Estimated by a model fitted to DFT

With surrogate r2SCAN+rVV10, we obtain for the hexagonal Ti2InN(0001)/cubic VRh3(110) interface a work of separation of 5.53 J/m².
With surrogate r2SCAN+rVV10, we obtain for P4/mbm Mo3B2(201) on P-3m1 TiSe2(0001) a work of separation of 1.36 J/m².